intermetallic BaRu2 [Fd-3m] was studied in ML-DFT (r2SCAN), where its DOS at the Fermi level equals 1.07 per eV per atom.
Within ML-r²SCAN+rVV10, Cs2HfI4F2 [I4/mmm] is found to have a predicted smallest same-k valence-to-conduction gap with SOC of 2.44 eV.
CuAgSn2F11 (copper silver tin fluoride) [C2/m] was studied in ML-r²SCAN shifted to the HSE06 gap, where its Abbe value equals 38.1.
intermetallic Zr2NbSrHg4 [P-6m2] was studied in ML-DFT (r2SCAN), where its crystal binding energy relative to isolated atoms equals 2.85 eV/atom.
Within ML-DFT (r2SCAN), Ta2VRh [Ama2] is found to have an absorptive part of the interband relative permittivity at 1.25 eV of 52.5.
Cu2ZrSe3 (copper zirconium selenide) [C2/m] (calculated at 300 K) was studied in ML-DFT (r2SCAN), where its frequency ω at which the normalized cumulative κL reaches 50% equals 29.0 cm-1.
Within ML-DFT (r2SCAN), Y4TiN5 (yttrium titanium nitride) [I4] is found to have a lowest volume plasmon energy Ep of 1.5 eV.
Zn2SiO4 [I-42m] (at 300 K) was studied in ML-DFT (r2SCAN), where its κL equals 19.0 W/m-K.